Crystal & Symmetry & System & Method & Workfunction [eV] \\
\hline
ZrW & Pm$\bar{3}$m, no. 221 & (211) slab & ML-r2SCAN & 3.61 \\
LiLa$_{5}$Bi & P4/mmm, no. 123 & (001) slab & ML-r2SCAN & 2.93 \\
La$_{2}$Cu$_{2}$Zn & Cmmm, no. 65 & (131) slab & ML-r2SCAN & 3.01 \\
Ca$_{3}$Au & Pnma, no. 62 & (100) slab & ML-r2SCAN & 2.69 \\